Task: estimate the ML-r2SCAN+D3 result for amorphous Te45Ga8Si42Se5 (remark: a learned potential made the glass).
Answer: energy of formation -0.05 eV per atom

Task: estimate the ML-r2SCAN+D3 result for amorphous Si17Ge5Te78 (remark: a learned potential made the glass).
Answer: energy of formation 0.06 eV per atom

Task: estimate the ML-r2SCAN meta-GGA result for amorphous Al57Ga30Sc13 oxide (remark: a learned potential made the glass).
Answer: energy of formation -2.93 eV per atom

Task: estimate the ML-r2SCAN+D3 result for amorphous GaGeTeSe (atomic ratio Ga:Ge:Te:Se = 9:27:24:40) (remark: a learned potential made the glass).
Answer: energy of formation -0.17 eV per atom

Task: estimate the ML-r2SCAN meta-GGA result for amorphous Ge–Sc–Mg–O (25.7 at.% Ge, 6.1 at.% Sc, 3.9 at.% Mg and 64.3 at.% O) (remark: a learned potential made the glass).
Answer: energy of formation -2.39 eV per atom

Task: estimate the ML-r2SCAN meta-GGA result for amorphous La58Sb42 oxide (remark: a learned potential made the glass).
Answer: energy of formation -2.80 eV per atom

Q: What does ML-r2SCAN meta-GGA give for amorphous Si–Y–Mg–O (23.3 at.% Si, 7.7 at.% Y, 5.5 at.% Mg and 63.6 at.% O) (remark: a learned potential made the glass)?
A: The energy of formation is -3.11 eV per atom.

Task: estimate the ML-r2SCAN+D3 result for amorphous AlGeTeSe (atomic ratio Al:Ge:Te:Se = 13:23:58:6) (remark: a learned potential made the glass).
Answer: energy of formation -0.11 eV per atom

Task: estimate the ML-r2SCAN+D3 result for amorphous AsTe (atomic ratio As:Te = 65:35) (remark: a learned potential made the glass).
Answer: energy of formation 0.12 eV per atom

Task: estimate the ML-r2SCAN meta-GGA result for amorphous Si–Ta–La–O (21.3 at.% Si, 6.3 at.% Ta, 5.6 at.% La and 66.8 at.% O) (remark: a learned potential made the glass).
Answer: energy of formation -3.06 eV per atom

Q: What does ML-r2SCAN+D3 give for amorphous SiAsTe (atomic ratio Si:As:Te = 9:17:74) (remark: a learned potential made the glass)?
A: The energy of formation is 0.10 eV per atom.

Task: estimate the ML-r2SCAN+D3 result for amorphous GeSiTe (atomic ratio Ge:Si:Te = 25:22:53) (remark: a learned potential made the glass).
Answer: energy of formation 0.07 eV per atom

Q: What does ML-r2SCAN meta-GGA give for amorphous Si–Al–O (22.4 at.% Si, 13.1 at.% Al and 64.5 at.% O) (remark: a learned potential made the glass)?
A: The energy of formation is -2.96 eV per atom.

Task: estimate the ML-r2SCAN+D3 result for amorphous GeTe (atomic ratio Ge:Te = 14:86) (remark: a learned potential made the glass).
Answer: energy of formation 0.09 eV per atom

Q: What does ML-r2SCAN meta-GGA give for amorphous Si–Mg–O–N (26.8 at.% Si, 13.2 at.% Mg, 46.9 at.% O and 13.2 at.% N) (remark: a learned potential made the glass)?
A: The energy of formation is -2.46 eV per atom.

Q: What does ML-r2SCAN meta-GGA give for amorphous Si97Ti3 oxynitride with 23% N (remark: a learned potential made the glass)?
A: The energy of formation is -2.40 eV per atom.